Surrogate-model predictions

monoclinic ZrO2, In on Zr's site next to interstitial Ni; estimated HSE06; binding energy of the neutral pair: 3.18 eV
α-Al2O3, interstitial H in the first coordination shell of substitutional Cd on the Al site; ML-estimated HSE06; binding energy (positive if they attract) (Cd_Al(0) + H_i(+1) → Cd_Al–H_i(+1)): 0.4 eV
α-quartz SiO2 (P3221), Ba at a site normally held by Si and Sc at a site normally held by Si on neighbouring sites; ML-predicted HSE06; neutral-state association energy: 2.04 eV
diamond cubic Si (Fd-3m), S on Si's site next to interstitial Li; surrogate HSE06; binding energy (positive if they attract) (Fermi level at the valence band's top): -0.7 eV
3C-SiC, In on C's site next to P on Si's site; ML-HSE06 (remark: shallow levels aren't counted); transition level above valence band (+1/0): 0.96 eV
bixbyite Y2O3, first-neighbour pair formed by substitutional S on the O site and an interstitial Li atom; ML-predicted HSE06; energy lowering upon pairing, S_O(0) + Li_i(+1) → S_O–Li_i(+1): 0.17 eV
GaP (F-43m), interstitial cobalt diffusion, zinc-blende, charge +2; ML-estimated r2SCAN; energy barrier for diffusion (excluding formation): 0.69 eV
2H-MoS2 (P63/mmc), B in place of one Mo atom paired with a vacant Mo site; ML-predicted HSE06 (remark: shallow levels aren't counted); transition level for -2/-3 relative to the VBM: 0.97 eV
zinc-blende ZnSe, Mg on Zn's site next to Mg on Zn's site; surrogate HSE06; binding energy (positive if they attract) (Mg_Zn(0) + Mg_Zn(0) → Mg_Zn–Mg_Zn(0)): 0.06 eV
wurtzite GaN (P63mc), Zr on the Ga site beside a Ge_Ga substitution; ML-HSE06; neutral binding energy: -0.38 eV
beta-Si3N4 (P63/m), nearest-neighbour configuration of substitutional Sc on the Si site and C occupying one N site; surrogate HSE06; fixed-charge binding energy for C_N(-1) + Sc_Si(-1) → C_N–Sc_Si(-2): -1.3 eV
wurtzite BeO, C_O-Lu_Be complex; surrogate HSE06; defect-pair binding energy for C_O(0) + Lu_Be(+1) → C_O–Lu_Be(+1): 1.22 eV
β-Ga2O3 (C2/m), extra, interstitial K atom beside interstitial H; ML-estimated HSE06; binding energy of the +2 complex: -0.21 eV
wurtzite ZnO, Na_Zn substitution paired with a manganese interstitial; estimated HSE06; energy gain upon Na_Zn(-1) + Mn_i(+2) → Na_Zn–Mn_i(+1): 1.45 eV
orthorhombic Si2N2O, V_O-K_i complex; estimated HSE06 (remark: shallow levels aren't counted); location of ε(+1/0) above the valence band edge: 4.14 eV
monoclinic HfO2, nearest-neighbor pair of substitutional Re on the Hf sublattice and Ca in place of one Hf atom; ML-estimated HSE06 (remark: shallow levels aren't counted); thermodynamic charge transition level (+3/+1) from the valence band: 0.5 eV